Estimated by a model fitted to DFT

Q: What does surrogate r²SCAN+rVV10 give for the Sn(100)/FeSi-type CoSi(001) interface (remark: this method has passed no lab check, and failed one on pairs that react)?
A: The work of separation is 1.8 J/m².

Task: estimate the surrogate r²SCAN+rVV10 result for the hexagonal C(0001)/cubic Ir$_2$P(100) interface.
Answer: work of separation 0.8 J/m²

Q: What does surrogate r²SCAN+rVV10 give for the tetragonal TiAl$_3$(001)/orthorhombic BaB$_2$Se$_6$(001) interface (remark: this method failed a lab check: work of separation)?
A: The work of separation is 1.8 J/m².

Q: What does surrogate r²SCAN+rVV10 give for Fd-3m C(111) on Pnma Ca2Sn(100)?
A: The work of separation is 1.9 J/m².

Task: estimate the surrogate r²SCAN+rVV10 result for the hexagonal La(0001)/rhombohedral Sr$_2$NBr(0001) interface (remark: this method failed a lab check: work of separation).
Answer: work of separation 0.9 J/m²

Q: What does surrogate r²SCAN+rVV10 give for the rhombohedral PdCoO$_2$(0001)/hexagonal Pd$_2$Si(0001) interface?
A: The work of separation is 4.2 J/m².

Task: estimate the surrogate r²SCAN+rVV10 result for the hexagonal ScAl$_3$C$_3$(0001)/tetragonal MgF$_2$(110) interface.
Answer: work of separation 1.1 J/m²

Task: estimate the surrogate r²SCAN+rVV10 result for the monoclinic Lu$_2$Si$_2$O$_7$(010)/tetragonal MgF$_2$(101) interface.
Answer: work of separation 0.9 J/m²

Task: estimate the surrogate r²SCAN+rVV10 result for P4/mmm TaRu(101) on Pm-3m Mg3NF3(100) (remark: this method failed a lab check: work of separation).
Answer: work of separation 2.2 J/m²

Q: What does surrogate r²SCAN+rVV10 give for the orthorhombic LaYO$_3$(100)/orthorhombic MgTi$_2$O$_5$(001) interface?
A: The work of separation is 1.4 J/m².

Task: estimate the surrogate r²SCAN+rVV10 result for P-6m2 WN(0001) on Pm-3m CoAl(110).
Answer: work of separation 5.5 J/m²

Q: What does surrogate r²SCAN+rVV10 give for the rhombohedral Ni$_3$Se$_2$(10$\bar{1}$1)/orthorhombic TiGe$_2$(001) interface?
A: The work of separation is 1.8 J/m².

Task: estimate the surrogate r²SCAN+rVV10 result for the orthorhombic Mo$_2$C(010)/cubic TbMg(100) interface.
Answer: work of separation 3.6 J/m²

Task: estimate the surrogate r²SCAN+rVV10 result for the W(110)/SiC(110) (zinc blende type) interface (remark: this method failed its lab check).
Answer: work of separation 4 J/m²

Q: What does surrogate r²SCAN+rVV10 give for the cubic InTe(100)/tetragonal FeNi(100) interface?
A: The work of separation is 2.1 J/m².

Q: What does surrogate r²SCAN+rVV10 give for the cubic HoTe(100)/hexagonal VP(10$\bar{1}$0) interface?
A: The work of separation is 1.4 J/m².

Q: What does surrogate r²SCAN+rVV10 give for the hexagonal AuSn(0001)/tetragonal Zr$_5$Te$_4$(110) interface?
A: The work of separation is 1.3 J/m².

Task: estimate the surrogate r²SCAN+rVV10 result for the hexagonal Tc(0001)/rhombohedral ZnTiO$_3$(10$\bar{1}$4) interface (remark: this method failed a lab check: work of separation).
Answer: work of separation 1.8 J/m²

Task: estimate the surrogate r²SCAN+rVV10 result for the tetragonal Nb$_5$Te$_4$(110)/cubic TaC(100) interface.
Answer: work of separation 0.9 J/m²

Q: What does surrogate r²SCAN+rVV10 give for the hexagonal NdGa$_2$(10$\bar{1}$1)/hexagonal PtSn(10$\bar{1}$0) interface?
A: The work of separation is 2 J/m².

Task: estimate the surrogate r²SCAN+rVV10 result for the AgMg(110)/Ti-terminated 211 MAX-type Ti$_2$AlC(0001) interface (remark: this method has passed no lab check, and failed one on pairs that react).
Answer: work of separation 3.1 J/m²

Q: What does surrogate r²SCAN+rVV10 give for Fm-3m Co(110) on Fm-3m Ag(100)?
A: The work of separation is 2.6 J/m².

Task: estimate the surrogate r²SCAN+rVV10 result for the orthorhombic PdSi(011)/cubic HfRu(110) interface.
Answer: work of separation 3.7 J/m²

Q: What does surrogate r²SCAN+rVV10 give for the cubic Cu$_3$Au(100)/cubic YIr$_2$(110) interface?
A: The work of separation is 3.6 J/m².

Q: What does surrogate r²SCAN+rVV10 give for the cubic ScNi$_2$(110)/rhombohedral Mo$_3$Te$_4$(10$\bar{1}$1) interface?
A: The work of separation is 2.3 J/m².

Task: estimate the surrogate r²SCAN+rVV10 result for the cubic TbZn(100)/orthorhombic ZrPtGe(100) interface.
Answer: work of separation 3.4 J/m²

Task: estimate the surrogate r²SCAN+rVV10 result for R-3m PtTe(0001) on Pm-3m MgAu(111).
Answer: work of separation 1.1 J/m²

Task: estimate the surrogate r²SCAN+rVV10 result for the orthorhombic Co$_2$Si(001)/cubic YMg(111) interface.
Answer: work of separation 3 J/m²

Task: estimate the surrogate r²SCAN+rVV10 result for the cubic HgF$_2$(110)/orthorhombic LaGaO$_3$(100) interface.
Answer: work of separation 2 J/m²

Q: What does surrogate r²SCAN+rVV10 give for the trigonal Ti$_6$O(10$\bar{1}$0)/trigonal CaSb$_2$O$_6$(11$\bar{2}$0) interface (remark: this method failed a lab check: work of separation)?
A: The work of separation is 5.3 J/m².

Task: estimate the surrogate r²SCAN+rVV10 result for the monoclinic Hf$_2$Te(100)/hexagonal Ti$_3$Se$_4$(10$\bar{1}$0) interface.
Answer: work of separation 1.8 J/m²

Q: What does surrogate r²SCAN+rVV10 give for P63/mmc Ru(10-10) on P63/mmc PdTe(10-11)?
A: The work of separation is 2.9 J/m².